| Formula | Symmetry | System | Theory | Remark | Result |
|---|---|---|---|---|---|
| stack of two ThNBr monolayers | - | - | ML-r2SCAN+rVV10 | this method failed a lab check | work of separation 0.368 J/m² |
| monoclinic InGa₃Se₅ | C2 | (112) slab | ML-r2SCAN+rVV10 | - | surface energy 0.45 J/m2 |
| monoclinic BiNb₃O₉ | P2₁/m | - | ML-HSE06 | - | energy of formation -2.44 eV/atom |
| Si₀.₆₈₇₅Ge₀.₁₈₇₅Sn₀.₁₂₅–Si heterointerface, pseudomorphic on In₀.₆₈₇₅Ga₀.₃₁₂₅P(110) | - | - | ML-HSE06 + spin-orbit coupling | this method failed a lab check | electron barrier from the first layer into the second -0.22 eV |
| a-La₂O₃-WO₃ (molar ratio 92.3:7.7) | - | - | ML-r2SCAN | a learned potential made the glass | static dielectric constant 26.6 |
| hexagonal Sc₃RhGa₃Bi₂ | P6̄2m | - | ML-r2SCAN | - | plasma frequency 3.05 eV |
| α-tantalum | - | dilute Cu dopant | ML-r2SCAN | - | heat of solution from its element 0.69 eV |
| monoclinic Sr₂AlV₃Te₄O₂₀ | P2₁ | - | ML-r2SCAN+U | - | mean electron mass 8.3 m_e |
| Y3CoAl3Sn2 | I-4m2 | - | ML-r2SCAN | - | bulk modulus 78 GPa |
| MgAl3V4(BO3)8 | R-3 | - | ML-r2SCAN | - | shear modulus 110 GPa |
| a-Te₇₁Se₁₉Ga₇Ge₃ | - | - | an ML model of a learned potential | - | density 5.41 g/cm³ |
| tetragonal PdC₄N₂H₆Br₂ | I4̄ | S on the N site | ML-HSE06 | further charges may be stable | transition level above valence band (+1/0) 1.63 eV |
| Li3HfF9 | Cc | - | ML-r2SCAN | - | energy of formation -3.06 eV/atom |
| rhombohedral RbCa₂(BO₃)F₂ | R3̄c | - | ML-HSE06 | - | electronic permittivity 2.41 |
| diamond (001)/Ta₅Si₃ interface | - | - | ML-r2SCAN | - | interface energy 4.32 J/m² |
| P63/mmc Nb4AlC3(0001) on Pmc21 AlInN2(010) [wurtzite (10-10)] | - | - | ML-r2SCAN+rVV10 with HSE06 band edges | this method failed a lab check | electron barrier 0.47 eV |